Crystal  Symmetry  Theory  Remark  Result
Mn3V2O4F10  R3, no. 146  ML-r²SCAN+U and HSE06  -  low-frequency dielectric constant 8.7
Lu2Ge5Te2Se2S9 (11-1) surface  Cc, no. 9  ML-r²SCAN  -  ionization energy 5.78 eV
Y3Ag5Al6  Immm  ML-r²SCAN  -  E_form -0.39 eV atom⁻¹
Re(0001) on NaCl(110) (rock salt structure)  -  ML-r²SCAN+rVV10 with HSE06 band edges  -  Φ_Bn 2.49 eV
Mg36CrNi2O40  R3c  ML-r²SCAN+U  -  effective mass of holes 21.4 m_e
BiScSe2 (11-23) surface  R-3m, no. 166  ML-r²SCAN  -  vacuum work function 4.55 eV
BaSrZn2In2 (0001) surface  P-3m1, no. 164  ML-r²SCAN  -  vacuum work function 1.74 eV
FeGaGe2  C2/m, no. 12  ML-r²SCAN  -  modulus of rigidity 46.3 GPa
NbTe4 (100) (P4/mcc) covered by ThOTe (001) (P4/nmm)  -  ML-r²SCAN+rVV10  this method failed a lab check  work of separation W_sep 0.27 J/m2
half-Heusler HoPtBi (100) surface  -  ML-r²SCAN  -  vacuum work function 3.73 eV
LiInO2 (001) surface  I4_1/amd, no. 141  ML-r²SCAN  -  ionization energy 5.29 eV
crystalline Zr3Tl on amorphous Al2O3  -  ML-r²SCAN  a learned potential made the glass; this method failed a lab check  eWF 3.70 eV